# Output of a DFT surrogate for materials that may not exist

Ca7Al2S10 (P1) was studied in ML-r²SCAN, where its cohesive energy equals 4.80 eV/atom. NaGd(NH2)4 (C2/c) was studied in ML-r²SCAN, where its cohesive energy equals 3.66 eV/atom. Within ML-r2SCAN+rVV10, Ti3AuC (Pm-3m) is found to have a cohesive energy of 6.09 eV/atom. SrAgScS3 (Pnma) was studied in ML-r²SCAN, where its cohesive energy equals 4.66 eV/atom. Ba2SiSe2S2 (P21/m) was studied in ML-r2SCAN+rVV10, where its cohesive energy equals 4.81 eV/atom. Within ML-r²SCAN, Cr6CuAu2 (P-62m) is found to have a cohesive energy of 3.45 eV/atom. Within ML-r²SCAN, Y8CoNi8As7 (F-43m) is found to have a cohesive energy of 4.90 eV/atom. Within ML-r²SCAN, Y2Pd3B (I4/mmm) is found to have a cohesive energy of 5.19 eV/atom. Within ML-r²SCAN, MgSi2Pd2 (P-3m1) is found to have a cohesive energy of 4.22 eV/atom. Within ML-r²SCAN, Si2PtAg3 (R-3m) is found to have a cohesive energy of 3.92 eV/atom. Cs2(O2)Br (C2/m) was studied in ML-r²SCAN, where its cohesive energy equals 3.17 eV/atom. Within ML-r²SCAN, Sr5Ir6Cu (Immm) is found to have a cohesive energy of 4.77 eV/atom. Within ML-r²SCAN, GaZrPt2Al2 (P-3m1) is found to have a cohesive energy of 5.47 eV/atom. Within ML-r²SCAN, Mg2Ti4CN (P-3m1) is found to have a cohesive energy of 5.12 eV/atom. Ti5Rh6Al (Immm) was studied in ML-r²SCAN, where its cohesive energy equals 5.88 eV/atom. Within ML-r²SCAN, CaSnAs2 (Cm) is found to have a cohesive energy of 3.37 eV/atom. Within ML-r²SCAN, GaGe3C5 (P21) is found to have a cohesive energy of 5.61 eV/atom. Within ML-r²SCAN, Ti3Zn2C2 (R-3m) is found to have a cohesive energy of 5.26 eV/atom. Within ML-r2SCAN+rVV10, ScOI (Pmmn) is found to have a cohesive energy of 5.73 eV/atom. Sr3Ag8MoNb3O13 (P-31m) was studied in ML-r2SCAN+rVV10, where its cohesive energy equals 5.28 eV/atom. Ag2AuPSe4 (I-4) was studied in ML-r2SCAN+rVV10, where its cohesive energy equals 3.10 eV/atom. Within ML-r2SCAN+rVV10, KSrBe3Te5PdAu (P-1) is found to have a cohesive energy of 3.65 eV/atom. Within ML-r²SCAN, Ga2Sr (C2/m) is found to have a cohesive energy of 2.97 eV/atom. Within ML-r²SCAN, MoRhAu4 (F-43m) is found to have a cohesive energy of 3.87 eV/atom.